Properties predicted by machine learning for known or invented materials.

ML-DFT (r2SCAN) predicts that Ga2ZnCuMn4 in R-3m has a predicted band gap of 0.00 eV.